crystal	space group	case	functional	remark	result
As2O5(100)/La2O2Te(101), fit 2	-	-	ML-r²SCAN+rVV10 with HSE06 band edges	-	valence band lineup (film measured from the substrate) -3.41 eV
a-Sc0.43Si0.4La0.17O1.7	-	-	ML-r²SCAN	a learned potential made the glass	per-atom formation energy -3.40 eV atom⁻¹
Im-3m Na(110) on R-3c Ga2O3(0001)	-	-	ML-r²SCAN+rVV10 with HSE06 band edges	this method failed a lab check	electron barrier height 0.49 eV
TaPAs2	#122	at T = 300 K	ML-r²SCAN	-	lattice thermal conductivity without isotope scattering 18.6 W/m·K
Sc4V9P3O36	Cc	-	ML-r²SCAN	-	effective hole mass 14.9 m0
Mo2SrO7 (010) surface	#40	from the bulk band edges	ML-r²SCAN+rVV10	-	ionization potential 8.02 eV
CsYTe2	R-3m	(02-21) surface	ML-r²SCAN+rVV10	-	surface energy γ 0.42 J m⁻²
Ge2ThSe4	#14	-	ML-r²SCAN+rVV10	-	B_0 33.6 GPa
ErLiSe2	#166	at T = 300 K	ML-r²SCAN	-	lattice thermal conductivity without isotope scattering 2.52 W/m·K
a-Zr0.44Hf0.29Y0.17Ti0.1O1.915	-	-	ML-r²SCAN+rVV10	a learned potential made the glass	energy of formation ΔE_f -3.70 eV atom⁻¹
Sc2TeS2	#70	S_{i}	ML-HSE06	further charges may be stable	(1+/0) level relative to the valence band maximum 0.01 eV
InGaZnO4(11-20) with a ScNi2(100) overlayer	-	-	ML-r²SCAN+rVV10 with HSE06 band edges	this method failed a lab check	electron barrier height -0.11 eV